* amorphous Ge₁₂Sb₅₃Te₃₅: ML-r2SCAN+rVV10 (remark: a learned potential made the glass) Young's modulus 27 GPa
* amorphous 40.8Al₂O₃·32.4HfO₂·26.8SiO₂: ML-r2SCAN (remark: a learned potential made the glass) static dielectric constant 10
* amorphous Ag5Te89Se6: ML-r2SCAN+rVV10 (remark: a learned potential made the glass) Young's modulus 21 GPa
* V₂O₅(001)–Pt(111) interface: ML-r2SCAN+rVV10 with HSE06 band edges electron barrier 0.5 eV
* RuRh (P-3m1), (11-20) surface: ML-r2SCAN work function 4.7 eV
* ZrS₂ monolayer/NbC(100) interface: ML-r2SCAN+rVV10 unrelaxed work of separation 1.1 J/m²
* Mg2MnNi2Ag4Au3 (I-4m2), (100) surface: ML-r2SCAN surface energy 1.2 J/m²
* Ta₂AlC/InAlAs₂(001) Schottky contact: ML-r2SCAN with HSE06 band edges (remark: this method failed a lab check) electron barrier 0.4 eV
* SnZr₆Ge₂O₆ (P6₃/mmc): ML-r2SCAN predicted band gap 0.0 eV
* YGa/InAlAs₂(110) Schottky contact: ML-r2SCAN with HSE06 band edges (remark: this method failed a lab check) electron barrier 0.3 eV
* V₃CrS₆ (P-1), paired Cr-on-S and S-on-Cr antisites, charge: 0: ML-r2SCAN+rVV10 energy to exchange two nearby atoms 4.9 eV
* ZrCuBi₂S₅ (110) surface (Cmc2₁): ML-r2SCAN+rVV10 surface energy 0.5 J/m²
* Pd₂Si(10-10) deposited on Zr₅Si₃(0001): ML-r2SCAN+rVV10 (remark: this method failed a lab check) work of separation 3.8 J/m²
* AgNi₂MnN (P4/mmm), neutral Ni vacancy, under nickel-rich conditions: ML-r2SCAN formation energy 0.9 eV
* CoCa₈B₁₆C₇ (001) surface (P4/mmm): ML-r2SCAN work function 2.5 eV
* MgAgAsO₄ (I-4), Sb replacing O: ML-r2SCAN with HSE06 band edges (remark: further charges may be stable) transition level above valence band (0/-1) 2.6 eV
* UAl3 (Pm-3m): ML-r2SCAN shear modulus 72 GPa
* NbTmBa₂O₆ (R-3): ML-HSE06 (remark: 4f levels left out) predicted band gap 4.6 eV
* CaZn2O4 (I41/a): ML-r2SCAN hole mass 4 m_e
* AgTaO₃/K₀.₅Ag₀.₅Nb₀.₂₅Sb₀.₇₅O₃ heterojunction, pseudomorphic on BaSn₀.₂₅Ti₀.₇₅O₃(001): an ML model of a dielectric-dependent hybrid with spin–orbit coupling (remark: this method failed a lab check) hole barrier from the first layer into the second 0.4 eV
* ZnWO₄(010)–In(101) interface: ML-r2SCAN+rVV10 with HSE06 band edges electron barrier 0.4 eV
* amorphous 75SrO·17SiO₂·8CaO: ML-r2SCAN with HSE06's shift (remark: a learned potential made the glass; this method failed a lab check) predicted Tauc gap 4.4 eV
* Zn₆MnSc₅Ca₇Ge₂ (I-4m2): ML-r2SCAN plasma frequency 2.0 eV
* ordered Mg₀.₇Cd₀.₃O (P4/mmm), temperature: 300: ML-r2SCAN+rVV10 mean lattice thermal conductivity with one isotope of each element at 300 K by the Boltzmann equation in r2SCAN 7 W/(m K)